Approximate values: calculated results with some random noise added.

In this work, the band offset CBM(second layer) − CBM(first layer) for the interface of AlxGa1−xAs (x = 0.75) with GaAs grown on GaAs(001) at the approximate HSE06 with spin–orbit coupling level is -0.1 eV.
Here the band offset CBM(second layer) − CBM(first layer) for the interface of β-AlInxGa1−xO3 (x = 0.25) with β-Al0.25In0.25Ga1.5O3 grown on β-Ga2O3(010) is given by approximate dielectric-dependent hybrid with spin–orbit coupling as about -0.58 eV.
The approximate HSE06 with spin–orbit coupling data give the band offset CBM(second layer) − CBM(first layer) for the interface of GaAs1−xPx (x = 0.8125) with InxGa1−xAs (x = 0.5) grown on Al0.9375Ga0.0625As(001) as -0.52 eV.
Note on the interface of In0.3125Ga0.6875As0.8125Sb0.1875 with AlAs1−xSbx (x = 0.4375) grown on InP(001): band offset CBM(second layer) − CBM(first layer) with approximate HSE06 with spin–orbit coupling is 0.68 eV.
For the band offset CBM(second layer) − CBM(first layer) of Ge/Al0.0625Ga0.9375As0.8125P0.1875 on Ge(110) (remark: this method failed a lab check: barrier for electrons), approximate HSE06 with spin–orbit coupling yields about 0.21 eV.
Entry for AlAs0.4375Sb0.5625/GaAs0.5625Sb0.4375 on InP(001): approximate HSE06 with spin–orbit coupling band offset CBM(second layer) − CBM(first layer) = -0.04 eV.
The approximate HSE06 with spin–orbit coupling band offset CBM(second layer) − CBM(first layer) for the interface of HgxCd1−xS (x = 0.0625) with CdxMg1−xSe (x = 0.1875) grown on InP(001) is 1.13 eV.
System: In0.3125Al0.6875As0.8125Sb0.1875/GaAs0.5Sb0.5 on InP(001); functional: approximate HSE06 with spin–orbit coupling; band offset CBM(second layer) − CBM(first layer): about -0.4 eV.
Within the approximate dielectric-dependent hybrid with spin–orbit coupling approximation, the band offset CBM(second layer) − CBM(first layer) for the interface of KNbO3 with CaxPb1−xZrO3 (x = 0.5) grown on SrZr0.75Sn0.25O3(001) (remark: this method failed a lab check: barrier for electrons) takes the value 2.18 eV.
The approximate HSE06 with spin–orbit coupling functional places the band offset CBM(second layer) − CBM(first layer) for the interface of InxGa1−xAs (x = 0.8125) with InAs1−xPx (x = 0.9375) grown on In0.6875Al0.3125As(001) at about 0.39 eV.
With the approximate HSE06 with spin–orbit coupling functional, the band offset CBM(second layer) − CBM(first layer) for In0.6875Al0.3125As/InP on InP(110) works out to 0.1 eV.
The band offset CBM(second layer) − CBM(first layer) for the interface of Cd0.5Mg0.5S0.9375Se0.0625 with ZnS0.5Se0.4375Te0.0625 grown on GaAs(001), according to approximate HSE06 with spin–orbit coupling, is about 0.53 eV.
For the band offset CBM(second layer) − CBM(first layer) of the interface of In0.8125Ga0.1875As0.6875Sb0.3125 with In0.75Al0.25P0.75Sb0.25 grown on In0.6875Al0.3125As(001), approximate HSE06 with spin–orbit coupling yields 0.5 eV.
Method: approximate HSE06 with spin–orbit coupling; property: band offset CBM(second layer) − CBM(first layer); structure: the interface of Si1−xGex (x = 0.625) with Si grown on Si(110); value: about 0.0 eV.
Approximate dielectric-dependent hybrid with spin–orbit coupling puts the band offset CBM(second layer) − CBM(first layer) for the interface of β-(AlxGa1−x)2O3 (x = 0.625) with β-(AlxGa1−x)2O3 (x = 0.75) grown on β-Al1.5Ga0.5O3(001) at 0.2 eV.
Note on the interface of CdSe1−xTex (x = 0.8125) with HgxCd1−xTe (x = 0.5) grown on CdTe(001): band offset CBM(second layer) − CBM(first layer) with approximate HSE06 with spin–orbit coupling is 0.1 eV.
For the band offset CBM(second layer) − CBM(first layer) for the interface of InAs1−xPx (x = 0.4375) with InxGa1−xAs (x = 0.625) grown on AlP0.25Sb0.75(001), the approximate HSE06 with spin–orbit coupling value is 0.05 eV.
